Q: What does ML-r²SCAN+rVV10 and r²SCAN give for Mg8Be2PdSe12 (R-3m)?
A: The electron polaron mass is 0.62 m_e.

Task: estimate the ML-HSE06 hybrid DFT result for Ca2MoH6 (R-3m).
Answer: largest atomic moment 1.15 μB

Task: estimate the ML-r2SCAN meta-GGA result for LuRu2Si2 (I4/mmm).
Answer: spin polarisation at Fermi level 2 %

Task: estimate the ML-r2SCAN meta-GGA result for Ta5Fe2Co3Bi5Pd5 (I4mm).
Answer: predicted band gap with spin-orbit coupling 0.00 eV

Q: What does ML-r2SCAN meta-GGA give for LaMgCu2Ge2 (P-3m1) (remark: probably metallic, and in good metals electrons carry most of the heat)?
A: The minimum lattice thermal conductivity is 0.85 W/(m K).

Task: estimate the ML-r2SCAN meta-GGA result for YO2 (Pmc21).
Answer: predicted least direct gap 4.14 eV

Task: estimate the ML-r2SCAN meta-GGA result for PdGeF6 (R-3).
Answer: vibrational free energy (1000 K) -258 meV/atom

Task: estimate the ML-r2SCAN meta-GGA result for LaSr2Al5 (P63/mmc).
Answer: wavelength (dip in reflectance) 504 nm

Task: estimate the ML-r²SCAN+rVV10 result for CsCl-type TiTc(110) grown on cubic Fe(110), lattice match 4.
Answer: shortest distance across 2.47 Å

Q: What does ML-r2SCAN meta-GGA give for K6NiPd2S6 (P212121)?
A: The mean longitudinal polar phonon is 20.6 meV.

Q: What does ML-r2SCAN meta-GGA give for La2MnIrAl (P4/nmm)?
A: The reflectance (633 nm) is 53.2 %.

Task: estimate the ML-r²SCAN+rVV10 result for NaMn2GaTe4 (I-42m).
Answer: cohesive energy with spin-orbit coupling 3.10 eV/atom

Q: What does ML-r²SCAN+rVV10 shifted to the HSE06 gap give for K20NaLi3Sb8 (Pna21)?
A: The birefringence at 589 nm is 0.158.

Task: estimate the ML-r2SCAN meta-GGA result for BaCa2Pt9 (R-3m).
Answer: mean interband ε2 from 800 to 2500 nm 45.9

Task: estimate the ML-r2SCAN meta-GGA result for Mg(NH2)2 (P21/c).
Answer: elastic constant (C66) 11.9 GPa

Q: What does ML-r2SCAN meta-GGA give for Fr2KIn3F12 (R-3m)?
A: The distance to the next conduction band is 3.18 eV.